Machine-learning estimates, not calculations

Within surrogate r²SCAN+rVV10, P63/mmc Be(0001) on P6/mmm SrPd5(11-21) is found to have an interfacial work of separation of 3.51 J/m². Within surrogate r²SCAN+rVV10, Pbcn W2C(111) on P4/nmm HfSiS(001) is found to have an interfacial work of separation of 2.02 J/m².